# ML estimates (not calculations)

Q: What does ML-r2SCAN give for C$_8$MnSc$_{15}$ [P3m1]?
A: The J$_s$ is 0.076 T.